Estimates from a network trained on simulations (not first-principles results):

| formula | space group | case | method | remark | (0/-1) level relative to the valence band maximum [eV] |
|---|---|---|---|---|---|
| Er₃CuGeS₇ | P6₃, No. 173 | Er antisite on the S site | ML-r2SCAN+rVV10 with HSE06 band edges | further charges may be stable; 4f levels left out | 2.1 |